Mg3InSnBi3Sb2 (R-3m)
functional: ML-r²SCAN+rVV10
plasma frequency ω_p: 3.25 eV

CuRhBr (No. 166)
functional: ML-r²SCAN+rVV10
plasma frequency ω_p: 2.95 eV

Pd6Li (No. 166)
functional: ML-DFT-r2SCAN
plasma frequency ω_p: 5.16 eV

Nb5Ni5Ir4Pt6 (No. 139)
functional: ML-r²SCAN+rVV10
plasma frequency ω_p: 3.14 eV

Ba3Sb3Pd5Pt7Rh18 (No. 166)
functional: ML-DFT-r2SCAN
plasma frequency ω_p: 2.80 eV

Ca2Pt6Si (No. 12)
functional: ML-DFT-r2SCAN
plasma frequency ω_p: 3.87 eV

SrNiIrGe2 (I-4m2)
functional: ML-DFT-r2SCAN
plasma frequency ω_p: 4.05 eV

PtMgRhSb2 (No. 119)
functional: ML-DFT-r2SCAN
plasma frequency ω_p: 4.43 eV

CuSnAs2 (No. 122)
functional: ML-DFT-r2SCAN
plasma frequency ω_p: 4.23 eV

La3PdCu3 (No. 44)
functional: ML-DFT-r2SCAN
plasma frequency ω_p: 3.20 eV

Ca4Pd2Zn3 (C2/m)
functional: ML-DFT-r2SCAN
plasma frequency ω_p: 3.84 eV

HfCu4Al8 (No. 139)
functional: ML-DFT-r2SCAN
plasma frequency ω_p: 4.25 eV

TiTaC (No. 12)
functional: ML-DFT-r2SCAN
plasma frequency ω_p: 3.75 eV

ScCa3Ag8 (R3m)
functional: ML-DFT-r2SCAN
plasma frequency ω_p: 4.15 eV

ZrCo2CuRh2 (No. 129)
functional: ML-DFT-r2SCAN
plasma frequency ω_p: 3.87 eV

VSn2 (Fddd)
functional: ML-DFT-r2SCAN
plasma frequency ω_p: 2.55 eV

La3Sn2Se (No. 164)
functional: ML-r²SCAN+rVV10
plasma frequency ω_p: 2.61 eV

Pr4MgZnSn4 (No. 73)
functional: ML-DFT-r2SCAN
plasma frequency ω_p: 1.98 eV

Mg4Al3 (No. 2)
functional: ML-DFT-r2SCAN
plasma frequency ω_p: 7.51 eV

Cr4Rh2Ir3 (No. 12)
functional: ML-DFT-r2SCAN
plasma frequency ω_p: 3.09 eV

V2Si3As (No. 63)
functional: ML-DFT-r2SCAN
plasma frequency ω_p: 2.58 eV

Hf2SrAu (No. 119)
functional: ML-DFT-r2SCAN
plasma frequency ω_p: 2.84 eV

Ca2Al2Cd5AgAu4 (Immm)
functional: ML-DFT-r2SCAN
plasma frequency ω_p: 5.21 eV

YMn4FePt9Rh9 (No. 25)
functional: ML-DFT-r2SCAN
plasma frequency ω_p: 3.26 eV

CaScVCu2Mo7 (No. 191)
functional: ML-DFT-r2SCAN
plasma frequency ω_p: 4.11 eV

LaTl3In3Cu6 (No. 12)
functional: ML-DFT-r2SCAN
plasma frequency ω_p: 4.53 eV

BaIrZnAl2 (P4/nmm)
functional: ML-DFT-r2SCAN
plasma frequency ω_p: 4.04 eV

ZrTi2Cr2 (No. 127)
functional: ML-DFT-r2SCAN
plasma frequency ω_p: 2.77 eV

NaAuSi (No. 44)
functional: ML-DFT-r2SCAN
plasma frequency ω_p: 4.38 eV

SbY2Bi2 (No. 127)
functional: ML-r²SCAN+rVV10
plasma frequency ω_p: 3.67 eV

V4CrOs (Cmmm)
functional: ML-DFT-r2SCAN
plasma frequency ω_p: 5.36 eV

Ti6In6Ni4PdPt (No. 38)
functional: ML-DFT-r2SCAN
plasma frequency ω_p: 1.69 eV